Output of a DFT surrogate for real and hypothetical materials.

ML-r2SCAN+rVV10 run on P3221 SiO2 (10-10)/P4/mmm MnPd (001) interface (remark: this method failed a lab check) finished: ideal work of separation (W_sep) = 2.9 J/m^2
ML-r2SCAN+rVV10 run on Pmmn CrSBr (001)/P-4m2 InGaAs2 (001) [zincblende (100)] interface (remark: this method failed a lab check) finished: ideal work of separation (W_sep) = 0.2 J/m^2